Properties predicted by machine learning for known or invented materials (not simulated directly).

ML-r2SCAN+U predicts that LiY7Al7Fe8O33 [R-3] has an energy separation to the next conduction band of the same spin of 0.02 eV.
ML-r2SCAN+U gives SrMn2(PO4)2 [C2/c] an energy separation to the next conduction band of the same spin of 0.62 eV.
ML-r2SCAN+U+rVV10 gives MnZn2FeCo2F12 [P21/m] an energy separation to the next conduction band of the same spin of 0.16 eV.
ML-DFT-r2SCAN predicts that YMnAlPtC6N8 [P-1] has an energy separation to the next conduction band of the same spin of 0.15 eV.
ML-r2SCAN+U+rVV10 gives UInFe2Cl12 [Cmmm] an energy separation to the next conduction band of the same spin of 0.04 eV.
ML-r2SCAN+U predicts that La2Cu2O5 [C2/c] has an energy separation to the next conduction band of the same spin of 0.01 eV.
ML-r2SCAN+U predicts that Tl3Cd2MnCl9 [P-3m1] has an energy separation to the next conduction band of the same spin of 0.64 eV.
ML-r2SCAN+U gives CeMn2Ge4Te12 [P4/nbm] an energy separation to the next conduction band of the same spin of 0.00 eV.
ML-r2SCAN+U gives BaLi2NpP5O18 [P-1] an energy separation to the next conduction band of the same spin of 0.03 eV.
ML-DFT-r2SCAN gives CaSnIrO6 [P-31c] an energy separation to the next conduction band of the same spin of 0.02 eV.
ML-r2SCAN+U gives KSrMoF6 [P-31c] an energy separation to the next conduction band of the same spin of 0.66 eV.
ML-r2SCAN+U+rVV10 predicts that (NH4)2Mn(TeO4)F3 [P21/c] has an energy separation to the next conduction band of the same spin of 0.02 eV.
ML-r2SCAN+rVV10 predicts that Cs2UCl6 [Fm-3m] has an energy separation to the next conduction band of the same spin of 0.02 eV.
ML-r2SCAN+U gives Na3NiAgRuS3O3 [P21] an energy separation to the next conduction band of the same spin of 0.03 eV.
ML-r2SCAN+rVV10 predicts that CoGe6O2N6H8 [C2/m] has an energy separation to the next conduction band of the same spin of 0.45 eV.
ML-r2SCAN+U+rVV10 gives CsBiMnCl6 [P312] an energy separation to the next conduction band of the same spin of 0.22 eV.
ML-DFT-r2SCAN predicts that Ag3Cr2HfS6 [C2/m] has an energy separation to the next conduction band of the same spin of 0.21 eV.
ML-r2SCAN+U predicts that LiTlCuF6 [P42nm] has an energy separation to the next conduction band of the same spin of 0.09 eV.
ML-DFT-r2SCAN predicts that YbGd(BS3)2 [R-3] has an energy separation to the next conduction band of the same spin of 1.10 eV.
ML-r2SCAN+rVV10 gives U5Se15I8Br12O20 [Amm2] an energy separation to the next conduction band of the same spin of 0.02 eV.
ML-r2SCAN+U predicts that Sr3CaMn2Ti2O12 [Cmm2] has an energy separation to the next conduction band of the same spin of 0.05 eV.
ML-r2SCAN+U gives SrNiPuO6 [P21/c] an energy separation to the next conduction band of the same spin of 0.01 eV.
ML-r2SCAN+U predicts that Ba2ScCrO6 [C2/m] has an energy separation to the next conduction band of the same spin of 0.23 eV.
ML-DFT-r2SCAN gives CeSmCu2O2Se2 [P4mm] an energy separation to the next conduction band of the same spin of 0.18 eV.
ML-r2SCAN+rVV10 gives OsBr4 [Pbca] an energy separation to the next conduction band of the same spin of 0.00 eV.
ML-r2SCAN+U+rVV10 gives KNiScBr6 [P312] an energy separation to the next conduction band of the same spin of 0.00 eV.
ML-DFT-r2SCAN gives PuZnF7 [P21] an energy separation to the next conduction band of the same spin of 0.02 eV.
ML-r2SCAN+U gives MnAlCrO4 [Imma] an energy separation to the next conduction band of the same spin of 0.11 eV.
ML-r2SCAN+rVV10 predicts that OsOCl2 [Immm] has an energy separation to the next conduction band of the same spin of 0.00 eV.
ML-r2SCAN+U predicts that Ti2VO4 [Fdd2] has an energy separation to the next conduction band of the same spin of 0.06 eV.
ML-DFT-r2SCAN gives Ba8Ce3Pd3O20 [Pccn] an energy separation to the next conduction band of the same spin of 0.00 eV.
ML-r2SCAN+U predicts that Sr3NiInO6 [C2/c] has an energy separation to the next conduction band of the same spin of 0.01 eV.